Task: estimate the ML-r2SCAN+rVV10 result for the (001) surface of Tl3NS3 (P21/c) (from the bulk band edges).
Answer: ionization energy 4.83 eV

Q: What does ML-DFT-r2SCAN give for the (100) face of Ag₅SbTe₄ (Cmc2₁, no. 36) (from the bulk band edges)?
A: The ionization energy is 5.01 eV.

Task: estimate the ML-r2SCAN+U result for the (100) face of MnFe₂F₆ (P4₂/mnm, no. 136) (from the bulk band edges).
Answer: ionization energy 6.13 eV

Task: estimate the ML-DFT-HSE06 result for the (131) face of ScWO₄ (Cmmm, no. 65) (from the bulk band edges).
Answer: ionization energy 5.57 eV

Q: What does ML-DFT-HSE06 give for the (101) face of RuGa₂ (Pnnm, no. 58) (from the bulk band edges)?
A: The ionization energy is 4.48 eV.

Q: What does ML-DFT-HSE06 give for the (101̄1) face of YRhO₃ (P6₃/mmc, no. 194) (from the bulk band edges)?
A: The ionization energy is 4.80 eV.

Q: What does ML-DFT-r2SCAN give for the (0001) face of Sm₂S₃ (P3̄m1, no. 164) (from the bulk band edges) (remark: 4f levels left out)?
A: The ionization energy is 6.56 eV.

Q: What does ML-DFT-r2SCAN give for the (101) face of BaAg₂O₂ (I4₁/amd, no. 141) (from the bulk band edges)?
A: The ionization energy is 3.62 eV.

Task: estimate the ML-DFT-r2SCAN result for the (101̄3) face of Mg₈ZnN₆ (P6₃/mcm, no. 193) (from the bulk band edges).
Answer: ionization energy 4.08 eV

Q: What does ML-DFT-r2SCAN give for the (001) face of BeSe (P4₂/mnm, no. 136) (from the bulk band edges)?
A: The ionization energy is 6.05 eV.

Task: estimate the ML-DFT-HSE06 result for the (010) surface of BaZn(CO2)2 (Pbca) (from the bulk band edges).
Answer: ionization energy 6.71 eV

Q: What does ML-r2SCAN+rVV10 give for the (210) surface of CaGe3Se4 (Pm) (from the bulk band edges)?
A: The ionization energy is 4.60 eV.

Task: estimate the ML-DFT-HSE06 result for the (100) face of RbOH·4H₂O (P2₁/c, no. 14) (from the bulk band edges).
Answer: ionization energy 6.65 eV

Task: estimate the ML-DFT-HSE06 result for the (101̄1) face of BaCa₂P₂ (P3̄m1, no. 164) (from the bulk band edges).
Answer: ionization energy 3.63 eV

Task: estimate the ML-DFT-r2SCAN result for the (111̄) face of Gd₂Cu(SO₄)₂(TeO₃)₂ (P1̄, no. 2) (from the bulk band edges).
Answer: ionization energy 6.89 eV

Task: estimate the ML-DFT-HSE06 result for the (010) face of triclinic Mg₂V₂O₇ (from the bulk band edges).
Answer: ionization energy 8.69 eV